Predictions of a model fitted to DFT for real and hypothetical materials (not simulated directly):

PtTe/1L ZrSe2 contact | ML-r²SCAN+rVV10 | unrelaxed work of separation W_sep: 0.30 J/m²